# Output of a DFT surrogate (not simulated directly)

ML-r²SCAN predicts that AlPd$_5$Sc (P4/mmm, No. 123) has a bulk modulus B of 152 GPa.
ML-r2SCAN+U+rVV10 gives Ni2MoO5 (C2/m) a bulk modulus B of 87 GPa.